Estimated by a model fitted to DFT

Task: estimate the ML-r2SCAN+rVV10 result for Fm-3m TbTe(100) on R-3m CuRhO2(01-12) (remark: this method failed a lab check: work of separation).
Answer: ideal work of separation (W_sep) 2.1 J m-2

Task: estimate the ML-r2SCAN+rVV10 result for rhombohedral arsenic(0001)/orthorhombic antiperovskite Ca₃AsN(100) (remark: this method failed a lab check: work of separation).
Answer: ideal work of separation (W_sep) 0.7 J m-2

Q: What does ML-r2SCAN+rVV10 give for Fm-3m Co2MnSi(111) on F-43m BeTe(111)A (remark: this method failed a lab check: work of separation)?
A: The ideal work of separation (W_sep) is 2.3 J m-2.

Q: What does ML-r2SCAN+rVV10 give for orthorhombic FeAl₆(001)/scheelite-type CaZnF₄(112) (remark: this method failed a lab check: work of separation)?
A: The ideal work of separation (W_sep) is 1.2 J m-2.

Q: What does ML-r2SCAN+rVV10 give for Pnma LaInO3(100) on P42/mnm SnO2(100)?
A: The ideal work of separation (W_sep) is 2 J m-2.

Task: estimate the ML-r2SCAN+rVV10 result for cubic lanthanum antimonide (100)/hexagonal cadmium sulfide (101̄0) (remark: this method failed a lab check: work of separation).
Answer: ideal work of separation (W_sep) 0.8 J m-2

Q: What does ML-r2SCAN+rVV10 give for cubic TmMg(100)/trigonal MgAl₂C₂(101̄1) (remark: this method failed a lab check: work of separation)?
A: The ideal work of separation (W_sep) is 2 J m-2.

Q: What does ML-r2SCAN+rVV10 give for Ca(001) on AlN(11−20) (wurtzite structure) (remark: this method failed its lab check)?
A: The separation work is 1.7 J m-2.